monoclinic Lu2O6W [P2/c], hydrogen interstitial | ML-HSE06 (remark: further charges may be stable) | (0/1-) level relative to the valence band maximum: 4.5 eV
orthorhombic O3Sr [Aea2], carbon substituting for oxygen | ML-HSE06 (remark: further charges may be stable) | (0/1-) level relative to the valence band maximum: 3.7 eV
trigonal LiGaO2 (lithium gallate) [P-3m1], vacant oxygen site | ML-DD-RSH-CAM (remark: further charges may be stable) | (0/1-) level relative to the valence band maximum: 6.6 eV
monoclinic Se5Ti2 [P21/m], vacant selenium site | ML-HSE06 (remark: further charges may be stable) | (0/1-) level relative to the valence band maximum: 0.4 eV
AgPtO2 [P2/m], interstitial H | ML-DD-RSH-CAM (remark: further charges may be stable) | (0/1-) level relative to the valence band maximum: 2.0 eV
orthorhombic Ba2O5Se [Pnma], barium-on-selenium antisite defect | ML-r2SCAN with HSE06 band edges (remark: further charges may be stable) | (0/1-) level relative to the valence band maximum: 1.5 eV
orthorhombic BeCu2Se4Si [Pmn21], vacant copper site | ML-r2SCAN with HSE06 band edges (remark: further charges may be stable) | (0/1-) level relative to the valence band maximum: 0.1 eV
GaGeS3 [C2/m], S vacancy | ML-DD-RSH-CAM (remark: further charges may be stable) | (0/1-) level relative to the valence band maximum: 1.9 eV
triclinic BiF9H3K3 [P1], native fluorine interstitial | ML-HSE06 (remark: further charges may be stable) | (0/1-) level relative to the valence band maximum: 1.6 eV
hexagonal GaSb (gallium antimonide) [P63mc], oxygen substituting for antimony | ML-HSE06 (remark: further charges may be stable) | (0/1-) level relative to the valence band maximum: 0.2 eV
Sr6SeTe5 [C2/m], C on Te's site | ML-r2SCAN+rVV10 with HSE06 band edges (remark: further charges may be stable) | (0/1-) level relative to the valence band maximum: 1.5 eV
tetragonal Al2BeN4Si [I-42m], beryllium-on-aluminum antisite defect | ML-HSE06 (remark: further charges may be stable) | (0/1-) level relative to the valence band maximum: 0.8 eV
rhombohedral WS2 (tungsten disulfide) [R3m], hydrogen interstitial | ML-r2SCAN+rVV10 with HSE06 band edges (remark: further charges may be stable) | (0/1-) level relative to the valence band maximum: 1.3 eV
InAsO4 [I41md], As vacancy | ML-r2SCAN with HSE06 band edges (remark: further charges may be stable) | (0/1-) level relative to the valence band maximum: 1.3 eV
monoclinic Zn2As2O7 (zinc pyroarsenate) [C2/c], carbon substituting for arsenic | ML-r2SCAN with HSE06 band edges (remark: further charges may be stable) | (0/1-) level relative to the valence band maximum: 1.5 eV
SrMg4Be2N8 [R-3], interstitial N | ML-r2SCAN with HSE06 band edges (remark: further charges may be stable) | (0/1-) level relative to the valence band maximum: 1.6 eV
Ba4Ta2O9 [P63/m], K on Ba's site | ML-HSE06 (remark: further charges may be stable) | (0/1-) level relative to the valence band maximum: 0.8 eV
NdOCl [P4/nmm], P on Cl's site | ML-r2SCAN with HSE06 band edges (remark: further charges may be stable; 4f levels left out) | (0/1-) level relative to the valence band maximum: 3.1 eV
orthorhombic BaMgF4 (barium magnesium fluoride) [Cmc21], tellurium substituting for fluorine | ML-HSE06 (remark: further charges may be stable) | (0/1-) level relative to the valence band maximum: 4.9 eV
triclinic FO3TaZn [P-1], lithium substituting for zinc | ML-HSE06 (remark: further charges may be stable) | (0/1-) level relative to the valence band maximum: 0.9 eV
rhombohedral Ga3NbO7 [R3m], nickel substituting for gallium | ML-r2SCAN with HSE06 band edges (remark: further charges may be stable) | (0/1-) level relative to the valence band maximum: 2.3 eV
orthorhombic Nb2PS10 [P21212], arsenic substituting for sulfur | ML-HSE06 (remark: further charges may be stable) | (0/1-) level relative to the valence band maximum: 1.2 eV
trigonal Ba3Cr2S10Sr3 [P-3m1], vacant chromium site | ML-r2SCAN+rVV10 with HSE06 band edges (remark: further charges may be stable) | (0/1-) level relative to the valence band maximum: 1.0 eV
triclinic Ca2HLiO9Si3 [P-1], vacant silicon site | ML-HSE06 (remark: further charges may be stable) | (0/1-) level relative to the valence band maximum: 2.6 eV
orthorhombic LaPS [Pnma], chlorine substituting for sulfur | ML-r2SCAN with HSE06 band edges (remark: further charges may be stable) | (0/1-) level relative to the valence band maximum: 1.1 eV
monoclinic EuNa5P4Ta [Cc], phosphorus-on-europium antisite defect | ML-r2SCAN+rVV10 with HSE06 band edges (remark: further charges may be stable) | (0/1-) level relative to the valence band maximum: 0.9 eV
CaAlTaO5 [C2/c], C on O's site | ML-r2SCAN with HSE06 band edges (remark: further charges may be stable) | (0/1-) level relative to the valence band maximum: 3.1 eV
cubic GaN (gallium nitride) [F-43m], silicon substituting for nitrogen | ML-r2SCAN with HSE06 band edges (remark: further charges may be stable) | (0/1-) level relative to the valence band maximum: 2.0 eV
rhombohedral B6CaO18Sr6Zr [R-3], ruthenium substituting for strontium | ML-HSE06 (remark: further charges may be stable) | (0/1-) level relative to the valence band maximum: 4.3 eV
CNAS (Al3Ca3NbO14Si2), magnesium substituting for aluminum | ML-r2SCAN with HSE06 band edges (remark: further charges may be stable) | (0/1-) level relative to the valence band maximum: 1.6 eV
Zn2TeSe [P-4m2], N on Se's site | ML-r2SCAN+rVV10 with HSE06 band edges (remark: further charges may be stable) | (0/1-) level relative to the valence band maximum: 0.0 eV
monoclinic BiF17GeRb2Ru2 [C2/c], fluorine-on-bismuth antisite defect | ML-DD-RSH-CAM (remark: further charges may be stable) | (0/1-) level relative to the valence band maximum: 2.9 eV